Please note that all values here are machine-learned estimates of the indicated method's results, not actual calculations or measurements. Some random noise has been added.

The ML-estimated r²SCAN+rVV10 result for the impurity-modified work of separation of the interface between Ru (0001) and B-terminated VB2 (0001) (aluminium diboride structure) containing hydrogen at 0.11 monolayer coverage (remark: this method has passed no lab check, and failed one on pairs that react) is 4.3 J/m2.
In the ML-estimated r2SCAN description of Pt (001) in contact with La2SiO5 (100) (X1 oxyorthosilicate structure) across an interface containing 0.54 ML of fluorine (remark: not checked against measurements), the relaxed separation energy per unit area is 0.93 J/m2.
ML-estimated r2SCAN predicts the work of adhesion (energy per area to part the interface into relaxed surfaces, leaving the impurity where the energy is lower) for Pt (001) bonded to ZrO2 (001) (tetragonal zirconia structure) with sulfur at 10.8 atoms per nm² in between (remark: not checked against measurements) to be 0.29 J/m2.
Method: ML-estimated r²SCAN+rVV10; property: relaxed work of separation; structure: a film of Re (0001) on MoSi2 (001) (molybdenum disilicide structure) with 4.2e14 atoms/cm² of fluorine at the interface (remark: this method has passed no lab check, and failed one on pairs that react); value: 2.0 J/m2.
ML-estimated r2SCAN relaxed work of separation (cost per unit area of detaching the film, with the impurity on the more favourable face) for the interface between Co (0001) and Y2SiO5 (001) (X2 oxyorthosilicate structure) containing chlorine at 9.3 atoms per nm² (remark: not checked against measurements): 0.3 J/m2.
Within ML-estimated r²SCAN+rVV10, the work of adhesion (energy per area to part the interface into relaxed surfaces, leaving the impurity where the energy is lower) for Cr (110) on GeO2 (110) (rutile structure) with 8.4e14 oxygen atoms per square centimetre between them (remark: this method failed a lab check: a work of adhesion's change between two substrates) comes to 1.1 J/m2.
For the Nb (110)/SrO-terminated SrTiO3 (001) (cubic perovskite structure) interface after the addition of 3.3e14 atoms/cm² of carbon (remark: not checked against measurements), ML-estimated r2SCAN gives the work of separation after relaxation as 0.84 J/m2.
What does ML-estimated r²SCAN+rVV10 give for the relaxed adhesion energy (work per area to split the interface, minimized over which surface keeps the impurity) of Al-terminated Ti2AlC (0001) (211 MAX structure) coated with Ti (0001), with 0.43 ML of nitrogen at the boundary (remark: this method has passed no lab check, and failed one on pairs that react)? about 3.1 J/m2.
Entry for the interface between Cu (111) and B-terminated MgB2 (10-14) (aluminium diboride structure) containing 5.8 atoms of hydrogen per square nanometre (remark: this method has passed no lab check, and failed one on pairs that react): ML-estimated r²SCAN+rVV10 work of separation (relaxed separated slabs minus the joined interface, per unit area, with the impurity on its preferred side) = 1.8 J/m2.
With ML-estimated r2SCAN, the work of separation (relaxed separated slabs minus the joined interface, per unit area, with the impurity on its preferred side) for a layer of Ag (111) on a substrate of Nb2O5 (111) (B-type pentoxide structure) with 3.0 atoms/nm² of oxygen sandwiched between them (remark: not checked against measurements) is 0.8 J/m2.
When the interface between CuAu (101) and WO2 (100) (tugarinovite structure) containing carbon at an areal density of 7.2 nm^-2 (remark: not checked against measurements) is treated with ML-estimated r2SCAN, the relaxed work of separation (impurity left on the energetically preferred surface) is 0.6 J/m2.
According to ML-estimated r2SCAN, the relaxed separation work for the Pd (111)/SrSnO3 (001) (orthorhombic perovskite structure) junction incorporating 13.0 atoms/nm² of chlorine (remark: not checked against measurements) equals about 0.85 J/m2.
